Estimates, from a fitted model

# ML-estimated formation enthalpy [eV/atom]; ML-estimated bulk modulus [GPa]
O3P2Se2, -1.23 13
H4O10SiTe2, -1.45 53
Ba9Cu2O12 (Pnma), -2.47 80
Cl4KPr, -2.58 26
Sr(BrO3)2, -0.82 32
AlFO, -3.73 160
LaO, -3.13 130
Cr1.1979Mo0.0121O2, -2.32 230
Co3N, 0.03 210
Na2O3Ti, -2.68 65
CaGaHCl4, -1.62 17
Ca4O17Ta4Tm2, -3.43 130
FeNdS3, -1.50 79
Lu4O12Ti3, -3.63 190
AsCeFSe4, -1.30 30
MoTa6, -0.06 200